Properties predicted by machine learning for materials that may not exist (not first-principles results):

With ML-r2SCAN, we obtain for cubic Na2 O4 W1 in Fd-3m (300 K) a lattice contribution to the thermal conductivity of 2.63 W m⁻¹ K⁻¹. Calculations on triclinic Ge1 Mg1 S3 in P-1 (300 K) with ML-r2SCAN yield a lattice contribution to the thermal conductivity of 3.07 W m⁻¹ K⁻¹. With ML-r2SCAN, we obtain for orthorhombic O7 Sm3 Ta1 in Amm2 (300 K) a lattice contribution to the thermal conductivity of 2.48 W m⁻¹ K⁻¹. Calculations on triclinic Ba2 Pd1 S6 Zr1 in P1 (300 K) with ML-r2SCAN yield a lattice contribution to the thermal conductivity of 1.13 W m⁻¹ K⁻¹. Calculations on trigonal Al2 Bi2 K2 O7 in P-3m1 (300 K) with ML-r2SCAN yield a lattice contribution to the thermal conductivity of 1.78 W m⁻¹ K⁻¹. With ML-r2SCAN, we obtain for trigonal As1 Fe1 O4 in P3121 (300 K) a lattice contribution to the thermal conductivity of 2.04 W m⁻¹ K⁻¹. Calculations on trigonal Mn1 O8 P2 Ra1 in P-3 (300 K) with ML-r²SCAN+U yield a lattice contribution to the thermal conductivity of 3.8 W m⁻¹ K⁻¹. Calculations on monoclinic Mo2 O8 W1 Zr1 in C2 (300 K) with ML-r²SCAN+rVV10 yield a lattice contribution to the thermal conductivity of 9.9 W m⁻¹ K⁻¹. With ML-r2SCAN, we obtain for BaBe(SbO4)F in Cc (at 300 K) a lattice contribution to the thermal conductivity of 2.62 W m⁻¹ K⁻¹. With ML-r2SCAN, we obtain for orthorhombic Hf2 O13 P3 Sc1 in Pmmm (300 K) a lattice contribution to the thermal conductivity of 4.6 W m⁻¹ K⁻¹. With ML-r²SCAN+rVV10, we obtain for Ba5TeS4 in Immm (at 300 K) a lattice contribution to the thermal conductivity of 3.49 W m⁻¹ K⁻¹. Calculations on orthorhombic Ge2 In2 O7 in Pmmn (300 K) with ML-r2SCAN yield a lattice contribution to the thermal conductivity of 3.8 W m⁻¹ K⁻¹.